Estimates for ideal, clean interfaces

cubic TiIr3 (110)/fcc Au (111) / surrogate r2SCAN+rVV10 / work of separation 3.23 J/m²
hexagonal Hf5Si3 (10-10)/hexagonal MoS2 (0001) / surrogate r2SCAN+rVV10 (remark: this method failed a lab check: work of separation) / work of separation 2.02 J/m²
Co (0001) on C-terminated Ti3AlC (001) / surrogate r2SCAN+rVV10 (remark: this method has passed no lab check, and failed one on pairs that react) / work of separation 3.8 J/m²
hexagonal PtSb (10-11)/cubic ScPtSb (100) / surrogate r2SCAN+rVV10 (remark: this method failed a lab check: work of separation) / work of separation 2.33 J/m²
rhombohedral RbHoS2 (10-14)/monoclinic In6S7 (001) / surrogate r2SCAN+rVV10 / work of separation 0.65 J/m²
orthorhombic Cu2CdGeS4 (010)/emplectite BiCuS2 (001) / surrogate r2SCAN+rVV10 / work of separation 0.79 J/m²
Im-3m Ta(100) on Cmc21 MoP2(021) / surrogate r2SCAN+rVV10 / work of separation 4.16 J/m²
Pm-3m YbIn(100) on I-43d Cu15Si4(110) / surrogate r2SCAN+rVV10 / work of separation 2.69 J/m²